## Si0.58Ta0.31La0.11O2.1 glass
an ML model of a learned potential results
density: 4.23 g/cm³

## Al0.49Si0.35Ti0.16O1.755 glass
an ML model of a learned potential results
density: 2.71 g/cm³

## amorphous Te32Sb17Se32S19
an ML model of a learned potential results
density: 4.90 g/cm³

## amorphous S85Ta8Sc7 oxynitride with 20% N
an ML model of a learned potential results
density: 3.42 g/cm³

## Si0.71Y0.2Sc0.09O1.855 glass
an ML model of a learned potential results
density: 2.90 g/cm³

## lanthanum tantalum scandium oxynitride glass (Ta/(La+Ta+Sc) = 0.27, Sc/(La+Ta+Sc) = 0.12, N/(N+O) = 0.25)
an ML model of a learned potential results
density: 6.09 g/cm³

## amorphous Si41Ga8Te51
an ML model of a learned potential results
density: 4.23 g/cm³

## amorphous Si71Sc21Y8 oxynitride with 13% N
an ML model of a learned potential results
density: 2.85 g/cm³

## silicon magnesium oxynitride glass (Mg/(Si+Mg) = 0.43, N/(N+O) = 0.36)
an ML model of a learned potential results
density: 2.77 g/cm³

## Ge0.22Si0.1Te0.68 glass
an ML model of a learned potential results
density: 4.98 g/cm³

## Si0.58Sr0.3Ta0.12O1.76 glass
an ML model of a learned potential results
density: 3.71 g/cm³

## silicon aluminum titanium oxynitride glass (Al/(Si+Al+Ti) = 0.21, Ti/(Si+Al+Ti) = 0.08, N/(N+O) = 0.11)
an ML model of a learned potential results
density: 2.45 g/cm³

## amorphous Ge22Sb18Ga19Te24S17
an ML model of a learned potential results
density: 4.99 g/cm³

## Ge0.27Si0.15Te0.08Se0.5 glass
an ML model of a learned potential results
density: 4.08 g/cm³

## Ge0.18Te0.09Se0.73 glass
an ML model of a learned potential results
density: 4.16 g/cm³

## Ge0.46Si0.2Te0.15Se0.19 glass
an ML model of a learned potential results
density: 4.49 g/cm³

## amorphous Si80Sr20 oxide
an ML model of a learned potential results
density: 2.69 g/cm³

## amorphous Si79La15Y6 oxide
an ML model of a learned potential results
density: 2.98 g/cm³

## Si0.62Sc0.38O1.81 glass
an ML model of a learned potential results
density: 2.71 g/cm³

## amorphous Si60Ca25Sc15 oxynitride with 40% N
an ML model of a learned potential results
density: 3.06 g/cm³

## silicon strontium oxynitride glass (Sr/(Si+Sr) = 0.1, N/(N+O) = 0.09)
an ML model of a learned potential results
density: 2.54 g/cm³

## amorphous 52.8Al₂O₃-37.4SiO₂-9.8Sc₂O₃ (mol%)
an ML model of a learned potential results
density: 2.85 g/cm³

## amorphous Si89Ti11 oxynitride with 28% N
an ML model of a learned potential results
density: 2.59 g/cm³

## Si0.67Al0.3Y0.03O1.835 glass
an ML model of a learned potential results
density: 2.40 g/cm³

## amorphous As32Ge16S31Se21
an ML model of a learned potential results
density: 3.55 g/cm³

## As0.14Sb0.23Te0.24Se0.39 glass
an ML model of a learned potential results
density: 5.20 g/cm³

## Sr0.41Si0.31Y0.28O1.45 glass
an ML model of a learned potential results
density: 4.14 g/cm³

## Ge0.13Si0.1Sb0.09Te0.68 glass
an ML model of a learned potential results
density: 5.18 g/cm³

## amorphous Si43Mg29Ta19Sc9 oxide
an ML model of a learned potential results
density: 3.86 g/cm³

## silicon yttrium aluminum oxynitride glass (Y/(Si+Y+Al) = 0.27, Al/(Si+Y+Al) = 0.16, N/(N+O) = 0.29)
an ML model of a learned potential results
density: 3.47 g/cm³

## Ge0.24As0.22S0.54 glass
an ML model of a learned potential results
density: 3.07 g/cm³

## Si0.5La0.27Al0.13Mg0.1O1.7 glass
an ML model of a learned potential results
density: 3.67 g/cm³